Compound	Space group	Method	Remark	Result
MgBaPF	P4/nmm	ML-DFT (r2SCAN)	-	heat of formation -2.33 eV atom⁻¹
Ti3S4	Pc	ML-DFT (r2SCAN)	-	B0 91 GPa
Cu7Cr	Fm-3m	ML-DFT (r2SCAN)	-	orientation-averaged linear expansion coefficient α(300 K) 15.0 ×10⁻⁶ K⁻¹
film of crystalline AuW on a-Al2O3	-	ML-DFT (r2SCAN)	a learned potential made the glass	work of separation W_sep without relaxation 1.78 J/m^2